Machine-learning estimates (not calculations).

Q: What does ML-r2SCAN give for the (001) surface of NaMgSnAs (P212121)?
A: The ionization potential is 3.5 eV.

Q: What does ML-r2SCAN give for a (10-1)-oriented triclinic TiSr8Ge7O24 surface (P-1, triclinic)?
A: The ionization potential is 5.9 eV.

Task: estimate the ML-r2SCAN result for a (101)-oriented orthorhombic Be2MgS3 surface (Ibca, orthorhombic).
Answer: ionization potential 6.3 eV

Task: estimate the ML-r2SCAN result for the (010) surface of KHg2AlTe4 (C2221).
Answer: ionization potential 4.6 eV

Task: estimate the ML-r2SCAN result for a (24-1)-oriented monoclinic Al7Cu8AcO16 surface (C2/m, monoclinic).
Answer: ionization potential 4.4 eV

Task: estimate the ML-r2SCAN+rVV10 result for a (001)-oriented tetragonal V5SbO15 surface (P4/n, tetragonal).
Answer: ionization potential 8.4 eV

Task: estimate the ML-r2SCAN+rVV10 result for a (101)-oriented tetragonal VNa2KO4 surface (I-42m, tetragonal).
Answer: ionization potential 4.9 eV

Q: What does ML-r2SCAN give for the (20-1) surface of Gd4VO4Se3 (P2/m)?
A: The ionization potential is 3.7 eV.

Task: estimate the ML-r2SCAN result for a (101)-oriented triclinic ordered Ba0.5Ca0.5SO4 surface (P-1, triclinic).
Answer: ionization potential 7.0 eV

Task: estimate the ML-r2SCAN+rVV10 result for a (0001)-oriented trigonal BeCHF2 surface (P-3m1, trigonal).
Answer: ionization potential 5.5 eV

Q: What does ML-r2SCAN give for a (111)-oriented orthorhombic AlYGeO5 surface (Pbam, orthorhombic)?
A: The ionization potential is 6.6 eV.

Q: What does ML-r2SCAN give for a (01-1)-oriented triclinic MnTi3Sr2O9 surface (P1, triclinic)?
A: The ionization potential is 4.7 eV.